Approximate values from a learned model for materials that may not exist.

Task: estimate the ML-r²SCAN, quasi-harmonic to first order result for orthorhombic DyYN<sub>2</sub> (Pnma).
Answer: α<sub>V</sub>/3 at 300 K (r2SCAN) 7.3 ppm/°C